* Cu2HgSSiTe3 (space group Cm), P-for-Si substitution (P_{Si}): ML-r²SCAN+rVV10 with HSE06 band edges (remark: further charges may be stable) (0/−) acceptor level above the valence band 0.72 eV
* As4In2MgSn (space group I-42m), C-for-As substitution (C_{As}): ML-DD-RSH-CAM (remark: further charges may be stable) (0/−) acceptor level above the valence band 0.02 eV
* Ag2BeGeS4 (space group I-4), N on S's site: ML-HSE06 (remark: further charges may be stable) (0/−) acceptor level above the valence band 0.51 eV
* B2S6Sr3 (space group C2/c), N-for-S substitution (N_{S}): ML-r²SCAN with HSE06 band edges (remark: further charges may be stable) (0/−) acceptor level above the valence band 1.36 eV
* O3SrZr (space group Pm-3m), N-for-O substitution (N_{O}): ML-r²SCAN with HSE06 band edges (remark: further charges may be stable) (0/−) acceptor level above the valence band 1.80 eV
* Al2Ca2Hf2O9 (space group Pbcn), Ni-for-Hf substitution (Ni_{Hf}): ML-r²SCAN with HSE06 band edges (remark: further charges may be stable) (0/−) acceptor level above the valence band 1.85 eV
* cubic Mg3P2, O-for-P substitution (O_{P}): ML-r²SCAN with HSE06 band edges (remark: further charges may be stable) (0/−) acceptor level above the valence band 2.17 eV
* Al4Mg3Sn2Te11 (space group P1), C-for-Te substitution (C_{Te}): ML-HSE06 (remark: further charges may be stable) (0/−) acceptor level above the valence band 0.26 eV